amorphous Ta91Nb9 oxide
functional: ML-r²SCAN+rVV10
remark: a learned potential made the glass
Young's modulus: 90 GPa

non-crystalline W0.44Pt0.35Ni0.05Si0.16
functional: ML-r2SCAN
remark: a learned potential made the glass; the modulus is about 15% above a fully relaxed glass's
Young's modulus: 174 GPa

amorphous Ge21Te54Sb21Se4
functional: ML-r²SCAN+rVV10
remark: a learned potential made the glass
Young's modulus: 22.3 GPa

glassy Te0.48Bi0.31Al0.13W0.08O1.86
functional: ML-r²SCAN+rVV10
remark: a learned potential made the glass
Young's modulus: 46.1 GPa

glassy In0.49Se0.51
functional: ML-r²SCAN+rVV10
remark: a learned potential made the glass
Young's modulus: 38.8 GPa

glassy Hf0.4La0.34Sr0.16Ga0.1O1.62
functional: ML-r²SCAN+rVV10
remark: a learned potential made the glass
Young's modulus: 94 GPa

non-crystalline Ti0.61Ca0.35B0.04
functional: ML-r2SCAN
remark: a learned potential made the glass; the modulus is about 15% above a fully relaxed glass's
Young's modulus: 37.2 GPa

glassy B-Si-H (24 at.% Si and 20 at.% H, balance B, 2.037 g/cc)
functional: ML-r²SCAN+rVV10
remark: a learned potential made the glass
Young's modulus: 132 GPa